Pt2Si/4H-SiC(000-1) Schottky junction; ML-r²SCAN with HSE06 band edges (remark: this method failed a lab check); Schottky barrier to the conduction band 1.18 eV
NiSn6O8(110) slab in #225; an ML model of the study of adsorption in HSE06+D4 (starting from r²SCAN's structures); hydrogen adsorption energy E_ads at the HSE06-D4 level -0.76 eV
Cr3Lu/a-HfO2 gate stack; ML-r2SCAN (remark: a learned potential made the glass; this method failed a lab check); effective work function 3.46 eV
BaSr2(041) slab in #63; ML-r2SCAN; vacuum work function 2.48 eV